Rough figures, taken from calculations and perturbed at random

With approximate HSE06, we obtain for an interstitial N atom next to Ta substituting for Hf (N_i–Ta_Hf) in baddeleyite-type HfO2 (remark: Ta_Hf–N_i(-2) can rearrange into a lower defect; Ta_Hf–N_i can rearrange into a lower defect) an E(-2/-3) - E_VBM of 5.65 eV.